Surrogate-model predictions

According to estimated HSE06, the H interstitial complexed with Zn-site Ti in zinc oxide ZnO (remark: shallow levels aren't counted) has a charge-state transition level (3+/2+) referenced to the VBM of 1.92 eV.

According to ML-HSE06, Ti-site Si complexed with Sr-site Na in antiferrodistortive O3SrTi has an E_bind for Fermi energy at the conduction band edge (> 0 is attractive) of -0.11 eV.

At the ML-HSE06 level, migration of the Cr interstitial in zincblende BN in F-43m, cubic (q=+2) shows a migration barrier of 2.41 eV.

At the ML-estimated r2SCAN level, migration of the C interstitial in θ-Al2O3 in C2/m, monoclinic (q=0) shows a migration barrier of 1.55 eV.

According to surrogate HSE06, a vanadium substitutional complexed with a P substitutional in C in Fd-3m, cubic has an E_bind for (P_C–vanadium_C)^{+} formed from P_C^{+} + vanadium_C^{0} (> 0 is attractive) of -0.7 eV.

At the ML-predicted HSE06 level, a Zr vacancy complexed with Zr-site Ba in ordered Hf0.5Zr0.5O2 in Pc, monoclinic (ordered alloy) shows an E_bind for neutral defects (> 0 is attractive) of 2.15 eV.

According to ML-HSE06, the Li interstitial complexed with an O vacancy in monoclinic Ga2O3 (remark: shallow levels aren't counted) has a charge-state transition level (3+/+) under the CBM of 1.79 eV.

According to ML-estimated HSE06, C on Si's site next to Se on C's site in 4H-SiC in P63mc (remark: shallow levels aren't counted) has a charge-state transition level (+/0) referenced to the VBM of 2.3 eV.